- Rb$_{3}$Ag$_{5}$Pd$_{2}$Cl$_{17}$ (P$\bar{3}$m1): ML-r2SCAN+rVV10 shear modulus 10.6 GPa
- LiBe$_{3}$IOF$_{8}$ (R3): ML-r2SCAN+D3 shear modulus 13.9 GPa